Surrogate-model predictions

At the ML-HSE06 level, the indium–nitrogen complex (In_{Hf}–N_{i}) in m-HfO2 (remark: shallow levels aren't counted) shows a (0/-2) level relative to the valence band maximum of 2.89 eV.

At the surrogate HSE06 level, the phosphorus–copper complex (P_{O}–Cu_{i}) in quartz (SiO2) [P3221] (remark: shallow levels aren't counted) shows a (+1/0) level relative to the valence band maximum of 3.2 eV.

According to surrogate HSE06, the chlorine–beryllium complex (Cl_{C}–Be_{i}) in 3C-SiC [F-43m] has a pair binding energy (positive if bound) for Cl_{C}• + Be_{i}× → (Cl_{C}-Be_{i})• of 0.93 eV.

According to estimated HSE06, the nitrogen–chlorine complex (N_{O}–Cl_{i}) in theta-Al2O3 has a pair binding energy (positive if bound) for neutral defects of 1.65 eV.